Wherever a method is named below, the value is a machine-learned estimate of what it would give, not a calculation or measurement. Some random noise has been added.

In the estimated r²SCAN description of the NiAl (110)/Y-ended aluminium diboride-structured YB$_{2}$ (0001) junction incorporating sulfur at 12.8 atoms per nm² (remark: not checked against measurements), the relaxed separation work is 0.9 J/m^2.
If you need the relaxed work of adhesion for Bi (0001) bonded to C49-structured HfSi$_{2}$ (111) with 5.3 atoms/nm² of sulfur in between (remark: not checked against measurements), estimated r²SCAN gives about 0.0 J/m^2.
Estimated r²SCAN work of separation (relaxed separated slabs minus the joined interface, per unit area, with the impurity on its preferred side) for the Bi (0001)/MnP-structured NiSi (210) interface with carbon at 3/4 monolayer coverage (remark: not checked against measurements): 0.6 J/m^2.
The estimated r2SCAN+rVV10 functional places the work of adhesion (energy per area to part the interface into relaxed surfaces, leaving the impurity where the energy is lower) for TaN (11-20) (ε-TaN type) coated with Cu (111), with 3.8e14 chromium atoms per square centimetre at the boundary (remark: this method has passed no lab check, and failed one on pairs that react) at about 1.7 J/m^2.
In the case of Au (111) on rock salt-structured TiN (001) with 11.2 carbon atoms per square nanometre where the two meet (remark: this method has passed no lab check, and failed one on pairs that react), the work of adhesion (energy per area to part the interface into relaxed surfaces, leaving the impurity where the energy is lower) from estimated r2SCAN+rVV10 is 1.11 J/m^2.
We report the estimated r²SCAN relaxed work of separation for Co2Si-structured Ni$_{2}$Si (210) coated with NiAl (110), with boron at a coverage of 1/4 ML at the boundary (remark: not checked against measurements) as 2.9 J/m^2.
For a layer of Al (111) on a substrate of rock salt-structured HfC (110) with 9.3e14 oxygen atoms per square centimetre sandwiched between them (remark: not checked against measurements), the work of separation (relaxed, with the impurity staying on whichever surface gives the lower energy) expected from estimated r²SCAN is 2.7 J/m^2.
In the estimated r²SCAN description of the Rh (001)/HfO$_{2}$ (-111) (baddeleyite type) boundary decorated with an amount of titanium equivalent to 2/3 ML (remark: not checked against measurements), the relaxed film-substrate work of separation is 1.8 J/m^2.
We report the estimated r²SCAN relaxed adhesion energy (work per area to split the interface, minimized over which surface keeps the impurity) for an overlayer of Ag (001) on molybdenum disilicide-structured WSi$_{2}$ (001) with nitrogen impurities at 2.2e14 cm⁻² at the buried interface (remark: not checked against measurements) as 1.7 J/m^2.
In the case of the Cu (001)/ZrO$_{2}$ (-111) (baddeleyite type) interface with 5.6e14 atoms/cm² of oxygen (remark: not checked against measurements), the relaxed work of separation (impurity left on the energetically preferred surface) from estimated r²SCAN is 0.8 J/m^2.
The table lists the estimated r2SCAN+rVV10 relaxed work of separation for Ba (110) on rock salt-structured TiC (110) with 9.5 atoms of nitrogen per square nanometre trapped beneath the film (remark: this method has passed no lab check, and failed one on pairs that react) as about 2.61 J/m^2.
The estimated r²SCAN result for the relaxed separation work of Be (0001) in contact with rhombohedral MoB2-structured MoB$_{2}$ (10-14) across an interface containing 5.7 oxygen atoms per square nanometre (remark: not checked against measurements) is about 1.3 J/m^2.
Modelling CuZn (110) on Zr-ended 211 MAX-structured Zr$_{2}$SnC (0001) with magnesium at an areal density of 12.2 nm^-2 where the two meet (remark: this method has passed no lab check, and failed one on pairs that react) with estimated r2SCAN+rVV10, one finds that the relaxed work of separation (cost per unit area of detaching the film, with the impurity on the more favourable face) is 2.39 J/m^2.
As for rhenium diboride-structured ReB$_{2}$ (10-10) coated with Au (001), with carbon at 0.38 monolayer coverage at the boundary (remark: not checked against measurements), the interfacial work of separation (both surfaces relaxed, impurity retained by the one that binds it more strongly) with estimated r²SCAN comes out at 2.1 J/m^2.
The predicted relaxed separation energy per unit area for V-ended A15-structured V$_{3}$Si (111) coated with Zn (0001), with an amount of phosphorus equivalent to 0.57 ML at the boundary (remark: not checked against measurements), using estimated r²SCAN, is about 0.8 J/m^2.
In the estimated r²SCAN description of the Ag (001)/Si-ended A15-structured V$_{3}$Si (111) interface with 2.6 titanium atoms per square nanometre (remark: not checked against measurements), the work of separation (relaxed, with the impurity staying on whichever surface gives the lower energy) is 2.20 J/m^2.
Applied to Ca (001) on Ga$_{2}$O$_{3}$ (100) (β-gallia type) with chlorine at 2.3 atoms per nm² trapped beneath the film (remark: not checked against measurements), estimated r²SCAN gives the relaxed work of adhesion as 1.3 J/m^2.
The work of separation (relaxed separated slabs minus the joined interface, per unit area, with the impurity on its preferred side) for Rh (111)/delafossite-structured PdCoO$_{2}$ (01-12) with chlorine at an areal density of 7.3 nm^-2 between film and substrate (remark: this method has passed no lab check, and failed one on pairs that react), according to estimated r2SCAN+rVV10, is about 0.53 J/m^2.
